Y4Si3O12 (space group I-43d), interstitial N | an ML model of the study of a defect (r2SCAN, against HSE06's band edges) (remark: further charges may be stable) | defect formation enthalpy at mid-gap E_F under the growth conditions most favourable to the defect 5.0 eV
MgRaTe2 (space group I-42d) | ML-HSE06 | ion-clamped dielectric constant 5.4
β-Al1.25In0.5Ga0.25O3/β-Ga0.5Al1.5O3 heterojunction on a (−201) β-Ga2O3 substrate | an ML model of a dielectric-dependent hybrid with spin–orbit coupling (remark: this method failed a lab check) | conduction band offset (β-Al1.5Ga0.5O3 relative to β-Al1.25In0.5Ga0.25O3) 0.6 eV
amorphous Se46Sb27As18Ga9 | ML-r2SCAN+rVV10 (remark: a learned potential made the glass) | mass density (ρ) 5.1 g/cc
BGeS4Th2 (space group I-4), P_S, at the chemical potential limit most favorable to the defect | ML-r2SCAN with HSE06 band edges (remark: further charges may be stable) | defect formation enthalpy with the Fermi energy at midgap 1.0 eV
Cd2Sb2SiTe (space group P3m1) | ML-r2SCAN+rVV10 | shear modulus G 18 GPa
GaAs/ZnTe0.125Se0.875 heterojunction on a (110) Ge substrate | ML-HSE06 with spin–orbit coupling (remark: this method failed a lab check) | valence band offset (GaAs relative to ZnSe0.875Te0.125) 0.7 eV
V8MnAl (space group P4/m), neutral Mn vacancy, Mn-rich | ML-r2SCAN | formation enthalpy 2.9 eV
S10Si3SrY2 (space group P-1) | ML-r2SCAN | hole effective mass m_h* 3 mₑ
Sc31In2B7N40 (space group Cm), Sc on N's site | ML-HSE06 (remark: further charges may be stable) | trap level E_t − E_v (0/-) 1.8 eV
(11-1) C3Mo2Ta2 surface (space group C2/m) | ML-r2SCAN | work function 3.8 eV
Bi2AlCrO6 (space group P21/c) | ML-r2SCAN+U and HSE06 | static relative permittivity 68
Mo3Rh5 (space group Amm2) | ML-r2SCAN | plasma energy 4.4 eV
amorphous WO3-TiO2-Ga2O3 (28.9 mol% TiO2 and 11.1 mol% Ga2O3, balance WO3) | ML-r2SCAN with HSE06's shift (remark: a learned potential made the glass; this method failed a lab check) | predicted Tauc gap energy E_T 4.1 eV
Br8HgTl2 (space group C2/m) | ML-r2SCAN+rVV10 | shear modulus G 5 GPa
(13-1) B4Ni5Sr2 surface (space group C2/m) | ML-r2SCAN | work function 3.2 eV
ordered CuSi0.5Sn0.5P (space group P21/m) | ML-r2SCAN+rVV10 | plasma energy 2.2 eV
amorphous Ge57La33Co10 | ML-r2SCAN+rVV10 (remark: a learned potential made the glass) | Young's modulus 61 GPa
GeMgO6Y2 (space group P21/c) | ML-HSE06 | static relative permittivity 16
Ba9BiCl42IRb7Y7 (space group P21/c) | ML-r2SCAN+rVV10 | predicted band-gap energy 1.7 eV
BaHf0.25Sn0.75O3/BaSnO3 on K0.5Ag0.5TaO3(001) | an ML model of a dielectric-dependent hybrid with spin–orbit coupling (remark: this method failed a lab check) | valence band offset (BaHf0.25Sn0.75O3 relative to BaSnO3) 0.0 eV
Be3Pd8 (space group C2/m), Be–Pd antisite pair, charge: 0 | ML-r2SCAN | close anti-site pair energy 1.0 eV
Ag2Pt2N (space group R3m), (10-10) surface | ML-r2SCAN | E_surf 1.1 J/m²
InP0.6875As0.3125/In0.4375Al0.1875Ga0.375As heterojunction on a (001) GaSb substrate | ML-HSE06 with spin–orbit coupling (remark: this method failed a lab check) | valence band offset (InAs0.3125P0.6875 relative to In0.4375Al0.1875Ga0.375As) -0.2 eV
AgGaAl2 (space group R-3m) | ML-r2SCAN | plasma energy 8.7 eV
amorphous Al47Mg21Ca20Si12 oxynitride with 26% N | ML-r2SCAN with HSE06's shift (remark: a learned potential made the glass; this method failed a lab check) | predicted Tauc gap energy E_T 4.5 eV
Al2O3 with a crystalline W3BaN4 overlayer, with 4.5 O/nm² at the interface | ML-r2SCAN (remark: a learned potential made the glass) | W_sep (unrelaxed) 2.8 J/m²
amorphous Ni84Pt10Si6 | ML-r2SCAN (remark: a learned potential made the glass) | formation energy 0.0 eV per atom
Ge0.7Lu0.3O1.85/GaN heterojunction | ML-r2SCAN with hybrid band edges (remark: a learned potential made the glass; this method failed a lab check) | conduction band offset (Ge0.7Lu0.3O1.85 minus GaN) 1.1 eV
SiO2 with a Mn3Co overlayer | ML-r2SCAN (remark: a learned potential made the glass) | W_sep (unrelaxed) 1.3 J/m²
HfSiO4 with a Sr3Pd overlayer, with 4.5 O/nm² at the interface | ML-r2SCAN (remark: a learned potential made the glass) | W_sep (unrelaxed) 2.3 J/m²
CuLiO2 (space group P-1) | ML-r2SCAN+rVV10 | shear modulus G 46 GPa